Estimated by a model fitted to DFT

At the ML-r²SCAN+rVV10 level, WC(10-10) [P-6m2] deposited on In<sub>4</sub>Se<sub>3</sub>(010) [Pnnm] (remark: this method failed a lab check: work of separation) shows a work of separation of 0.74 J/m². At the ML-r²SCAN+rVV10 level, Ga<sub>2</sub>Se<sub>3</sub>(010) [Cc] deposited on YScO<sub>3</sub>(100) [Pnma] shows a work of separation of 1.13 J/m².